None of the values below was calculated or measured; each is a machine-learned estimate of what the named method would yield. Some random noise has been added.

The relaxed work of adhesion for RuAl(110) deposited over 10.9 Ti atoms per square nanometre on MoC(10-10) (remark: not checked against measurements), according to ML-DFT (r2SCAN), is 4.2 J/m².
With ML-DFT (r2SCAN), the relaxed film-substrate work of separation for the Na(110)/SrF2(111) boundary decorated with 2/3 ML of H (remark: not checked against measurements) is 0.5 J/m².
What does ML-hybrid DFT (HSE06) give for the sequential binding energy (energy with which the preformed neutral cluster holds one further neutral interstitial) of the complex formed when an interstitial Al atom joins a vacancy with four P on neighbouring lattice sites in diamond cubic Si? about 4.16 eV.
For interstitial Au at the interface between Cu3Se2 and Si(110) (remark: an idealized interface), the interface segregation energy (referenced to the dopant inside the semiconductor, negative if the best interface site attracts it) at the ML-DFT (r2SCAN) level of theory is about -2.53 eV.
For the vacancy-dopant cluster N2Zn2V in Si-I, the total complex binding energy (summed formation energies of the neutral constituents minus that of the neutral cluster) at the ML-hybrid DFT (HSE06) level of theory is 8.08 eV.
[ML-hybrid DFT (HSE06)] The binding energy of the complex for neutral defects (positive means attraction) for Ga_Sc–Wᵢ in C-type scandium oxide is about 0.8 eV.
Q: What is the ML-hybrid DFT (HSE06) association energy (positive if bound) for neutral defects for the O-Ag pair ($\mathrm{O_{i}}$–$\mathrm{Ag_{i}}$) in tetragonal germanium(IV) oxide? A: about 2.08 eV.
